Compound & Symmetry & Theory & Largest atomic moment [μB] \\
\hline
Ta2Ru3Bi & P-3m1 & ML-r²SCAN & 0.351 \\
ScAlFeSi2 & I-4m2 & ML-r²SCAN & 1.70 \\
tetragonal YNi$_{4}$As$_{2}$ & P4$_{2}$/mnm & ML-r2SCAN+rVV10 & 0.203 \\
orthorhombic KAgMo$_{3}$O$_{10}$ & Pnma & ML-r2SCAN+U & 0.65 \\